Estimates for ideal, clean interfaces

Task: estimate the estimated r2SCAN+rVV10 result for Fm-3m LaBi(100) on Pm-3m SrMg(100).
Answer: interfacial work of separation 0.99 J/m2

Task: estimate the estimated r2SCAN+rVV10 result for Pm-3m TiIr3(100) on P63/mmc Zn(0001).
Answer: interfacial work of separation 3.9 J/m2

Q: What does estimated r2SCAN+rVV10 give for the ErSb(100) [Fm-3m]/Sb2Te3(0001) [R-3m] interface (remark: this method failed a lab check: work of separation)?
A: The interfacial work of separation is 0.45 J/m2.

Task: estimate the estimated r2SCAN+rVV10 result for Cmcm Ca3VN3(010) on R-3m CuCrO2(11-20).
Answer: interfacial work of separation 1.89 J/m2